- Si₃H₄ in P3, No. 143: ML-r2SCAN predicted bandgap energy 2.51 eV